A fitted model's guesses for known or invented materials (not calculations):

ML-r²SCAN gives Ni alloyed with Os (T = 650 K) a free energy of segregation to grain boundaries of -0.15 eV.
ML-r²SCAN gives Ni alloyed with F (T = 450 K) a free energy of segregation to grain boundaries of -1.48 eV.
ML-r²SCAN predicts that Ni alloyed with Ir (T = 550 K) has a free energy of segregation to grain boundaries of -0.21 eV.
ML-r²SCAN predicts that Pt alloyed with S (T = 500 K) has a free energy of segregation to grain boundaries of -1.25 eV.
ML-r²SCAN predicts that Ru alloyed with Mo (T = 550 K) has a free energy of segregation to grain boundaries of -0.16 eV.
ML-r²SCAN predicts that Ir alloyed with Cd (T = 800 K) has a free energy of segregation to grain boundaries of -0.79 eV.
ML-r²SCAN predicts that Te in Rh at 850 K has a free energy of segregation to grain boundaries of -0.90 eV.
ML-r²SCAN gives Rh in Pt at 650 K a free energy of segregation to grain boundaries of 0.07 eV.
ML-r²SCAN gives B in Al at 900 K a free energy of segregation to grain boundaries of -0.75 eV.
ML-r²SCAN predicts that Cu alloyed with Sn (T = 700 K) has a free energy of segregation to grain boundaries of -0.61 eV.
ML-r²SCAN predicts that Pt alloyed with Re (T = 400 K) has a free energy of segregation to grain boundaries of -0.03 eV.
ML-r²SCAN gives Rh alloyed with Zr (T = 650 K) a free energy of segregation to grain boundaries of -0.55 eV.
ML-r²SCAN gives Al alloyed with N (T = 900 K) a free energy of segregation to grain boundaries of -0.31 eV.
ML-r²SCAN predicts that Ir alloyed with Te (T = 750 K) has a free energy of segregation to grain boundaries of -1.31 eV.
ML-r²SCAN gives Au in Ta at 800 K a free energy of segregation to grain boundaries of -0.52 eV.